Estimated by a model fitted to DFT

HfO2 (No. 29), substitutional La on the Hf site neighboring substitutional P on the O site
functional: ML-estimated HSE06 hybrid DFT
remark: shallow levels aren't counted
transition level below conduction band (+4/+2): 3.89 eV

m-ZrO2, substitutional Hf on the Zr site neighboring substitutional Te on the O site
functional: estimated HSE06 hybrid DFT
remark: shallow levels aren't counted
transition level below conduction band (+6/+4): 4.51 eV

4H-SiC, substitutional Mg on the C site neighboring F in an interstitial position
functional: ML-estimated HSE06 hybrid DFT
remark: shallow levels aren't counted
transition level below conduction band (+1/-1): 1.66 eV